Estimated by a model fitted to DFT

R-3m Bi(01-12) on P63/mmc Zr2InN(0001); estimated r2SCAN+rVV10; work per unit area to separate the interface into two free surfaces 2.93 J/m^2
I4/mcm Ta$_{5}$Ge$_{3}$ (110) deposited on C2/m Nb$_{2}$Se (001); estimated r2SCAN+rVV10; work per unit area to separate the interface into two free surfaces 2.51 J/m^2
Pnma IrGe (011) deposited on I4/m Ga$_{2}$Te$_{5}$ (100); estimated r2SCAN+rVV10 (remark: this method failed a lab check: work of separation); work per unit area to separate the interface into two free surfaces 0.83 J/m^2
P4/nmm BaHBr (001) deposited on Fm$\bar{3}$m BaSe (100); estimated r2SCAN+rVV10; work per unit area to separate the interface into two free surfaces 0.54 J/m^2
Fm$\bar{3}$m Al (100) deposited on C2/m Ga$_{4}$GeO$_{8}$ (20$\bar{1}$); estimated r2SCAN+rVV10 (remark: this method failed a lab check: work of separation); work per unit area to separate the interface into two free surfaces 0.81 J/m^2
R$\bar{3}$m MoB$_{2}$ (10$\bar{1}$1) deposited on P4/mmm TaRu (101); estimated r2SCAN+rVV10; work per unit area to separate the interface into two free surfaces 5.5 J/m^2
R32 Ni$_{3}$S$_{2}$ (10$\bar{1}$1) deposited on I4$_{1}$/amd WB (001); estimated r2SCAN+rVV10; work per unit area to separate the interface into two free surfaces 2 J/m^2
Pm$\bar{3}$m YB$_{6}$ (110) deposited on P6$_{3}$/mmc PtSb (10$\bar{1}$0); estimated r2SCAN+rVV10; work per unit area to separate the interface into two free surfaces 1.93 J/m^2